A fitted model's guesses (not calculations)

ML-r2SCAN+U+rVV10 predicts that Sr2Bi2O5 (P21/c) has a modulus of elasticity in shear of 32 GPa.

ML-r2SCAN meta-GGA predicts that neutral V(H) in C9H12O4 (P-1, no. 2) (H-rich) has a ΔE_f of 1.8 eV.

ML-r2SCAN meta-GGA gives 57Ga2O3–39Ta2O5–4Sc2O3 glass (mol%) (remark: a learned potential made the glass) a ΔE_form of -2.6 eV per atom.

ML-HSE06 hybrid DFT gives 57.7MgO–28.2Al2O3–14.1SiO2 glass (mol%) (remark: a learned potential made the glass) a predicted E_g including tail states of 4.9 eV.

ML-r2SCAN meta-GGA gives a dilute Al solute in Au (Fd-3m) an E_sol relative to the pure solute element of -0.9 eV.

ML-r2SCAN+rVV10 gives Fm-3m CaF2(111) on Fm-3m TiC(100) (remark: this method failed a lab check) a work of separation of 0.7 J/m².

ML-r2SCAN+rVV10 gives AsH4SbCl6 (C2/c, no. 15) a predicted band-gap energy of 2.8 eV.

ML-HSE06 hybrid DFT gives TbCu3Sc4O12 (terbium copper scandium oxide) (Im-3, no. 204) a high-frequency dielectric constant of 5.8.

ML-r2SCAN meta-GGA predicts that a (001) slab of Na2Te2O7 (Pnma, no. 62) has a surface energy of 1.1 J/m².

ML-r2SCAN meta-GGA gives an isolated Rh solute atom in tin (I41/amd, no. 141) an E_sol relative to the pure solute element of -0.4 eV.

ML-r2SCAN meta-GGA gives VP on Si(001), with segregated S an interfacial energy per unit area (γ_int) of 1.4 J/m².

ML-HSE06 + SOC gives the junction between InAs1−xPx (x = 0.125) and InxAl1−xP (x = 0.75) grown on InP(001) (remark: this method failed a lab check) a conduction band lineup (second layer measured from the first layer) of 0.7 eV.